Estimated by a model fitted to DFT

Task: estimate the surrogate DFT-HSE06 result for a pair made of sodium in an interstitial position and chromium in an interstitial position (Naᵢ–Crᵢ) in monoclinic hafnium oxide (No. 14).
Answer: binding energy (positive if they attract) (Cr_i(0) + Na_i(+1) → Cr_i–Na_i(+1)) 0.23 eV